RuAl3O6 in I4mm was studied in ML-DFT-r2SCAN, where its rigidity modulus equals 129 GPa.
Zn5Ca4Zr in P4/mmm was studied in ML-DFT-r2SCAN, where its rigidity modulus equals 29.0 GPa.
Within ML-r2SCAN+rVV10, PSeF in P212121 is found to have a rigidity modulus of 8.2 GPa.
La2MgNbO6 in P21/c was studied in ML-DFT-r2SCAN, where its rigidity modulus equals 70 GPa.